Estimates, from a fitted model

# ML-estimated hardness [gigapascals]; ML-estimated bulk modulus B [GPa]; ML-estimated characteristic Debye temperature [kelvins]; ML-estimated volume per atom [Å³]; ML-estimated melting point [K]
La₀.₉₆Ti₀.₀₄Au₀.₉₃₆Sb₂: 2.29, 75, 210, 25.6, 1396
Zr₀.₂₅O₀.₇₅Ni₅: 3.80, 196, 420, 11.06, 1576
Ce3Ga5O12: 11.5, 148, 470, 12.76, 1972
Cu₀.₀₃As₁.₈₉N₀.₀₅Te₂.₉₄: 1.36, 31.9, 180, 28.5, 641
K₃LaO₃: 1.92, 42.4, 300, 21.0, 1337
NbReC₂: 22.6, 358, 630, 10.61, 2836
Ga₃Ge₂: 3.65, 65, 280, 20.3, 518
RbCr5O8: 15.9, 167, 540, 11.06, 2224